Rough figures, taken from calculations and perturbed at random

We ran approximate HSE06 on N in place of one O atom in alpha-Al2O3 and found that its E(+3/+2) − E_VBM is 1.28 eV.